{"formula": "orthorhombic Ba2Au3Si", "sg": "Fmmm", "case": "one silicon and one gold atom with their lattice sites swapped, charge: 0", "xc": "ML-r2SCAN meta-GGA", "energy cost of swapping two nearby atoms [eV]": 0.42}
{"formula": "NbPd2", "sg": "P6/mmm", "case": "Pd and Nb on each other's sites, charge: 0", "xc": "ML-r2SCAN meta-GGA", "energy cost of swapping two nearby atoms [eV]": 1.58}
{"formula": "rhombohedral BeHgS2", "sg": "R3m", "case": "one mercury and one beryllium atom with their lattice sites swapped, charge: 0", "xc": "ML-r2SCAN meta-GGA", "energy cost of swapping two nearby atoms [eV]": -0.12}
{"formula": "cubic Nd4RuAl", "sg": "F-43m", "case": "one ruthenium and one aluminum atom with their lattice sites swapped, charge: 0", "xc": "ML-r2SCAN meta-GGA", "energy cost of swapping two nearby atoms [eV]": 1.21}
{"formula": "Cr4GaB4", "sg": "Immm", "case": "B and Ga on each other's sites, charge: 0", "xc": "ML-r2SCAN meta-GGA", "energy cost of swapping two nearby atoms [eV]": 3.44}
{"formula": "rhombohedral Fe3AsO6", "sg": "R-3m", "case": "one arsenic and one iron atom with their lattice sites swapped, charge: 0", "xc": "ML-r2SCAN meta-GGA", "energy cost of swapping two nearby atoms [eV]": 1.95}
{"formula": "VAu3", "sg": "Pm-3m", "case": "Au and V on each other's sites, charge: 0", "xc": "ML-r2SCAN meta-GGA", "energy cost of swapping two nearby atoms [eV]": 0.55}
{"formula": "cubic YPt4Ge12", "sg": "Im-3", "case": "one platinum and one germanium atom with their lattice sites swapped, charge: 0", "xc": "ML-r2SCAN meta-GGA", "energy cost of swapping two nearby atoms [eV]": 1.34}